ML estimates for known or invented materials (not first-principles results).

Within ML-r2SCAN+rVV10 with HSE06 band edges, tetragonal Ba₂ZrO₄(001) on rhombohedral KSmS₂(101̄4) (remark: 4f levels left out) is found to have a VBM of Ba₂ZrO₄ relative to KSmS₂ of -1.33 eV.
Fm-3m CaTe(100) on I41/a SrWO4(101) was studied in ML-r2SCAN+rVV10 with HSE06 band edges, where its VBM of CaTe relative to SrWO₄ equals 3.86 eV.
Within ML-r2SCAN+rVV10 with HSE06 band edges, cubic perovskite KMgH₃(110) on tetragonal BaTiO₃(100), lattice match 2 is found to have a VBM of KMgH₃ relative to BaTiO₃ of 1.15 eV.
P4/mbm KAlF4(001) on P63/mmc MoTe2(0001) was studied in ML-r2SCAN+rVV10 with HSE06 band edges, where its VBM of KAlF₄ relative to MoTe₂ equals -3.15 eV.
Within ML-r2SCAN+rVV10 with HSE06 band edges, cubic GaN(110) on monoclinic ScNbO₄(110) is found to have a VBM of GaN relative to ScNbO₄ of 1.82 eV.
Within ML-r2SCAN+rVV10 with HSE06 band edges, cubic GaAs(110) on cubic Li₂S(111) is found to have a VBM of GaAs relative to Li₂S of 0.54 eV.
SiC(110) (F4̄3m) on orthorhombic CdP₂(100) was studied in ML-r2SCAN+rVV10 with HSE06 band edges, where its VBM of SiC relative to CdP₂ equals -0.57 eV.
Within ML-r2SCAN+rVV10 with HSE06 band edges, Pm-3m CsAu(100) on Pnma NaMgF3(101) is found to have a VBM of CsAu relative to NaMgF₃ of 5.17 eV.
Fd-3m C(111) on I4/mmm KrF2(101) was studied in ML-r2SCAN+rVV10 with HSE06 band edges, where its VBM of C relative to KrF₂ equals 1.07 eV.
Within ML-r2SCAN+rVV10 with HSE06 band edges, trigonal Li₂CeP₂(0001) on rhombohedral Sr₂NI(0001) is found to have a VBM of Li₂CeP₂ relative to Sr₂NI of 1.63 eV.
Pm-3m PbTiO3(110) on I-42d CuGaS2(110) was studied in ML-r2SCAN+rVV10 with HSE06 band edges, where its VBM of PbTiO₃ relative to CuGaS₂ equals -1.67 eV.
Within ML-r2SCAN+rVV10 with HSE06 band edges, I41/amd TiO2(112) on P42/mnm MgH2(100) is found to have a VBM of TiO₂ relative to MgH₂ of -0.88 eV.
Within ML-r2SCAN+rVV10 with HSE06 band edges, B1 LiF(100) on CuIrO₂(101̄4) (R3̄m) is found to have a VBM of LiF relative to CuIrO₂ of -4.29 eV.
spinel ZnRh₂O₄(100) on tetragonal CaHCl(001), lattice match 2 was studied in ML-r2SCAN+rVV10 with HSE06 band edges, where its VBM of ZnRh₂O₄ relative to CaHCl equals 0.76 eV.
F-43m GaP(100) on P3121 Se(10-10), fit 2 was studied in ML-r2SCAN+rVV10 with HSE06 band edges, where its VBM of GaP relative to Se equals -0.21 eV.
α-Li₂O(111) on tetragonal CuGaSe₂(110) was studied in ML-r2SCAN+rVV10 with HSE06 band edges, where its VBM of Li₂O relative to CuGaSe₂ equals -1.14 eV.
Within ML-r2SCAN+rVV10 with HSE06 band edges, cubic GaSb(110) on chalcopyrite AgAlTe₂(101), lattice match 2 is found to have a VBM of GaSb relative to AgAlTe₂ of 0.83 eV.
orthorhombic Ca₃VN₃(100) on TiO₂(112) (I4₁/amd) was studied in ML-r2SCAN+rVV10 with HSE06 band edges, where its VBM of Ca₃VN₃ relative to TiO₂ equals 3.06 eV.
Within ML-r2SCAN+rVV10 with HSE06 band edges, I41/amd TiO2(112) on P213 OsSi(100) is found to have a VBM of TiO₂ relative to OsSi of -3.17 eV.
Within ML-r2SCAN+rVV10 with HSE06 band edges, cubic BaTe(100) on cubic RbBr(110) is found to have a VBM of BaTe relative to RbBr of 2.49 eV.
Within ML-r2SCAN+rVV10 with HSE06 band edges, trigonal HfSe₂(0001) on orthorhombic ZnSb(001) is found to have a VBM of HfSe₂ relative to ZnSb of -0.74 eV.
SiC(100) (F4̄3m) on tetragonal MgF₂(101) was studied in ML-r2SCAN+rVV10 with HSE06 band edges, where its VBM of SiC relative to MgF₂ equals 5.38 eV.
orthorhombic CaCl₂(010) on cubic ZnGa₂O₄(110) was studied in ML-r2SCAN+rVV10 with HSE06 band edges, where its VBM of CaCl₂ relative to ZnGa₂O₄ equals 0.23 eV.
orthorhombic K₂S₃(100) on orthorhombic MoO₃(100) was studied in ML-r2SCAN+rVV10 with HSE06 band edges, where its VBM of K₂S₃ relative to MoO₃ equals 2.51 eV.